Estimates for ideal, clean interfaces

Crystal, Theory, Remark, Separation work [J m⁻²]
P-62m Pd2Si(10-10) on Fm-3m NbC(100), estimated r2SCAN+rVV10, -, 2.2
hexagonal vanadium diboride (10-11)/hexagonal SrAgP (0001) stack, estimated r2SCAN+rVV10, this method failed a lab check: work of separation, 1.7